Q: What does ML-r2SCAN meta-GGA give for the (001) surface plane of monoclinic B9C2N9 (Pm, No. 6)?
A: The ionization potential (IP) is 5.61 eV.

Q: What does ML-r2SCAN meta-GGA give for the (11-20) surface plane of hexagonal Ba2SiO4 (P6_3, No. 173)?
A: The ionization potential (IP) is 3.87 eV.

Task: estimate the ML-r2SCAN+rVV10 result for the (100) surface plane of orthorhombic La2ZrS5 (Pnma, No. 62).
Answer: ionization potential (IP) 5.46 eV

Task: estimate the ML-r2SCAN meta-GGA result for the (011) surface plane of orthorhombic MnWO4 (Cmcm, No. 63).
Answer: ionization potential (IP) 6.24 eV